Machine-learning estimates, not calculations

We ran ML-estimated r²SCAN+rVV10 on RbCaF3(100) [Pm-3m] grown on HfPdSn(100) [F-43m] and found that its ideal work of separation (W_sep) is 0.9 J m⁻².